# Approximate values from a learned model for known or invented materials (not calculations)

With an ML model of the study of adsorption in HSE06 (starting from r2SCAN's structures), we obtain for a GeLa2Ti(110) slab [Fm-3m] a HSE06 adsorption energy of OH of -2.37 eV.
Calculations on a CuO(10-10) slab [P63mc] with an ML model of the study of adsorption in HSE06+D4 (starting from r2SCAN's structures) yield a HSE06-D4 adsorption energy of OH of 0.98 eV.
With ML-RPBE, we obtain for an AlMn4Pd(110) slab [I4/mcm] a RPBE-calculated nitrogen adsorption energy ΔE_N* of -1.02 eV.
With an ML model of the study of adsorption in HSE06 (starting from r2SCAN's structures), we obtain for an AgBaFe8NdSe6Te5(130) slab [Cmcm] a fluorine adsorption energy calculated with the HSE06 hybrid functional of -0.54 eV.
Calculations on an As4Cu6O21P2(001) slab [P21/c] with ML-RPBE yield a CO adsorption energy (RPBE) of -0.33 eV.
With an ML model of the study of adsorption in HSE06 (starting from r2SCAN's structures), we obtain for a MgMoN2(11-20) slab [R-3m] a hydrogen adsorption energy calculated with the HSE06 hybrid functional of -0.82 eV.
Calculations on an AgBiMg2S4(100) slab [Cm] with ML-RPBE yield a RPBE-calculated nitrogen adsorption energy ΔE_N* of 2.07 eV.
With ML-DFT-r2SCAN, we obtain for a C2Hf3Si(10-10) slab [P63/mmc] a DFT-r2SCAN adsorption energy of atomic nitrogen of -1.76 eV.